These calculated values have been blurred a little, so none is exact

According to approximate HSE06, substitutional Hf on the Al site paired with F at a site normally held by O at nearest-neighbour distance in corundum (Al2O3) (remark: some electrons of F_O–Hf_Al(-4) may be the host's own; some electrons of Hf_Al(-2) may be the host's own) has a binding energy (positive if they attract) (Fermi level at the conduction band's bottom) of 2.71 eV.